Machine-learning estimates, not calculations

formula	system	theory	result
cuprite (copper(I) oxide)	H–Be defect pair (H_i–Be_Cu)	estimated HSE	binding energy (positive if they attract) (Be_Cu(0) + H_i(0) → Be_Cu–H_i(0)) 1.14 eV
B1 magnesium oxide	Be–Se defect pair (Be_i–Se_O)	ML-HSE	binding energy (positive if they attract) (between neutral defects) 0.47 eV